Estimates, from a fitted model

# ML-estimated thermal conductivity [W m⁻¹ K⁻¹]; ML-estimated enthalpy of formation [eV/atom]; ML-estimated polycrystalline bulk modulus [gigapascals]; ML-estimated polycrystalline shear modulus [GPa]; ML-estimated volume per atom [Å³]
EuO3 3.09, -2.19, 101, 41, 12.67
Mn3Si2S6 2.93, -0.94, 42.8, 25, 19.87
Zn0.8Mg0.2S 5.8, -1.18, 73, 29, 20.3
ZrVTe3 1.80, -0.85, 35.9, 23, 26.8
W0.3Mo0.7C (P-6m2, no. 187) 103, -0.24, 375, 270, 10.28
BiFeCaB2O7 (Cmm2, no. 35) 2.60, -2.34, 120, 52, 11.39
InO 21.2, -1.59, 93, 29, 17.51
ZrSiCo 8.1, -0.89, 167, 100, 14.81
Ni2Ge0.8Si0.2O4 7.1, -1.72, 203, 90, 9.86
V3Te3.8Se0.2 1.71, -0.53, 56, 34, 22.3
Cu3NbS3.91Se0.09 3.77, -0.71, 43.2, 25, 20.4
Cu0.85Al0.9Se2.15 2.55, -0.78, 62, 24, 21.9
KAlTe2 1.21, -0.96, 20.0, 12, 32.5
Eu2SmSb2 (P-3m1, no. 164) 1.71, -1.28, 40.1, 26, 34.0
Tl3AsTe3 0.374, -0.22, 18.0, 5.7, 32.5
In2K3Sb3S12 1.01, -0.70, 22.3, 12, 26.7